Estimated by a model fitted to DFT

surrogate HSE run on monoclinic HfO2, complex formed by Cr in an interstitial position and a Sc dopant on a Hf site finished: binding energy Eb (neutral defects, positive means attraction) = 3.75 eV
ML-HSE run on wurtzite ZnO, complex formed by vanadium in an interstitial position and a Ga dopant on a Zn site finished: binding energy Eb (Ga(Zn)[+] + vanadium(i)[2+] → (Ga(Zn)-vanadium(i))[3+], positive means attraction) = -1.06 eV
ML-HSE run on alpha-SnO, complex formed by H in an interstitial position and a Sb dopant on a Sn site finished: binding energy Eb (EF at the VBM, positive means attraction) = -0.15 eV
surrogate HSE run on quartz (SiO2) (space group P3221), complex formed by K in an interstitial position and a Fe dopant on a Si site finished: binding energy Eb (EF at the VBM, positive means attraction) = -0.56 eV